Surrogate-model predictions for real and hypothetical materials (not simulated directly):

Q: What does ML-r2SCAN shifted to the HSE06 gap give for Cs3H6KTl2 (P-3m1, #164)?
A: The refractive index in the long-wavelength limit is 2.04.